Formula & Symmetry & Theory & Remark & Result \\
\hline
LaNb3O9 & P-3c1 & ML-r2SCAN & - & clamped-ion permittivity ε$_{∞}$ computed with the r2SCAN functional 5.72 \\
AlAsP (P content 93.75%)/GaAsP (P content 56.25%) heterostructure, (001) orientation, at the in-plane lattice constant of GaAs & - & ML-HSE06 + spin-orbit coupling & this method failed a lab check & conduction band offset E$_{c}$(GaAs$_{0.4375}$P$_{0.5625}$) − E$_{c}$(AlAs$_{0.0625}$P$_{0.9375}$) 0.56 eV \\
La5Ru2Sn & I4/mcm & ML-r2SCAN & - & Drude plasma frequency 2.33 eV \\
crystalline Ti$_{3}$ZrN$_{4}$ electrode on HfO$_{2}$, interfacial oxygen 7 nm⁻² & - & ML-r2SCAN & a learned potential made the glass & rigid work of separation 4.63 J/m^2 \\